# Output of a DFT surrogate

| formula | space group | theory | interband ε2 (2 eV) |
|---|---|---|---|
| Tl9Zn4Mo16N7 | C222 | ML-DFT-r2SCAN | 25.6 |
| CaLaScIn | P-6 | ML-DFT-r2SCAN | 18.2 |
| La7Mg3Ti7In9Ga7 | P2/m | ML-DFT-r2SCAN | 22.5 |
| LaZn2Ge2 | I4/mmm | ML-DFT-r2SCAN | 21.4 |
| HfLaMg | Cmcm | ML-DFT-r2SCAN | 23.9 |
| Ag3As8Ga2 | R-3m | ML-DFT-r2SCAN | 11.5 |
| CaNi2B2 | I4/mmm | ML-DFT-r2SCAN | 13.8 |
| HfNiFAl | F-43m | ML-DFT-r2SCAN | 13.3 |
| Ga5Sb | Cmmm | ML-DFT-r2SCAN | 24.8 |
| Zr12Al4Zn4Cu3Pt3 | P21/c | ML-DFT-r2SCAN | 23.0 |
| Ti14Mn11CoSb9 | P21/m | ML-DFT-r2SCAN | 19.8 |
| LaFe2H6 | P6/mmm | ML-DFT-r2SCAN | 9.6 |
| YbAuGe | Imm2 | ML-DFT-r2SCAN | 17.4 |
| MgAgSb | P-62m | ML-DFT-r2SCAN | 20.3 |
| La2Ag6Zn | P-3m1 | ML-DFT-r2SCAN | 12.4 |
| Ir2Au3 | P2/m | ML-DFT-r2SCAN | 23.3 |